Neural-network predictions for known or invented materials

1. α-KHoW2O8: ML-r2SCAN hole effective mass 4.3 mₑ
2. S8H10FNO4 (R3m, rhombohedral): ML-r2SCAN+rVV10 hole effective mass 5.6 mₑ
3. ScCr2Si2O7(OH)2·H2O (Cmcm, orthorhombic): ML-r2SCAN hole effective mass 8.2 mₑ
4. K2Sr3Br8 (C2/m): ML-r2SCAN hole effective mass 7.5 mₑ
5. CdMnO3 (R-3, rhombohedral): ML-r2SCAN+rVV10, without spin-orbit coupling, averaged at 300 K, over all directions ⟨m_h*⟩ 2.81 mₑ
6. Ca2WO4 (P-62m, hexagonal): ML-r2SCAN hole effective mass 2.42 mₑ
7. Ba5Na2Ga6SnO16 (R3m, rhombohedral): ML-r2SCAN+rVV10 hole effective mass 8.4 mₑ
8. C17H16Ac4 (P1, triclinic): ML-r2SCAN+rVV10 hole effective mass 2.22 mₑ
9. Zr2In4I9F3 (I-4m2): ML-r2SCAN+rVV10 hole effective mass 0.81 mₑ
10. Ba2B6MoO14 (F222): an ML model of a calculation of effective masses (r2SCAN on HSE06's structure, without spin-orbit coupling) ⟨m_h*⟩ 5.8 mₑ
11. Mg3Nb4Cd3O16 (P2/c): ML-r2SCAN hole effective mass 4.5 mₑ
12. ReCl4 (P2/c, monoclinic): ML-r2SCAN+rVV10 hole effective mass 9.4 mₑ
13. Ag2MnSnS4 (Pna21, orthorhombic): ML-r2SCAN hole effective mass 2.11 mₑ
14. Cd2Be3Se4S (P-6, hexagonal): ML-r2SCAN+rVV10 hole effective mass 0.76 mₑ
15. MoSeBr3 (P2/c): ML-r2SCAN+rVV10 hole effective mass 4.0 mₑ
16. Rb2CoRh2S4 (Fmmm, orthorhombic): ML-r2SCAN hole effective mass 3.3 mₑ
17. Cs3CePu2S6 (C2/m, monoclinic): ML-r2SCAN+rVV10 hole effective mass 28.4 mₑ
18. K2Ge3Cl8 (R-3c, rhombohedral): ML-r2SCAN+rVV10 hole effective mass 5.7 mₑ
19. K2Pt3GeO6 (Fmmm): ML-r2SCAN+rVV10 hole effective mass 1.25 mₑ
20. Ca2GaRuO6 (C2/m, monoclinic): ML-r2SCAN hole effective mass 2.82 mₑ
21. ScSO2 (C2/c): ML-r2SCAN+U hole effective mass 1.49 mₑ
22. NZP-type NaZr2(AsO4)3: ML-r2SCAN hole effective mass 2.57 mₑ
23. cubic perovskite RbSrF3: ML-r2SCAN hole effective mass 3.7 mₑ
24. NaIrF6 (R-3, rhombohedral): ML-r2SCAN hole effective mass 26.1 mₑ